Estimates, from a fitted model

Columns: ML-estimated Young modulus [GPa]; ML-estimated volume per atom [Å^3]; ML-estimated enthalpy of formation ΔH_f [eV/atom]
Ti4Mg4HfN = 124, 18.0, -0.39
BeNi3 = 212, 9.9, -0.24
Ta0.33Ga0.45Al0.2112Mg0.0088 = 216, 16.2, -0.29
ScNbC2 = 411, 11.9, -0.84
LaC6 = 250, 10.9, -0.12
Ga3Si0.86Ge0.14 = 89, 19.2, -0.07
Ti0.6204Mn0.0396Nb0.33Yb0.01C (Fm-3m) = 463, 10.7, -0.85
FeHS = 73, 12.6, -0.36
FeCoPrGe2 = 152, 16.9, -0.55
Pt0.86Rh0.14 = 188, 14.9, 0.01
Ti0.4V0.6C = 482, 9.7, -0.74
Cu2PrCdN2 = 136, 14.7, -0.43
PdZnLaN = 120, 17.0, -0.97
Fe12.25Co0.75Zn126 = 110, 14.4, -0.06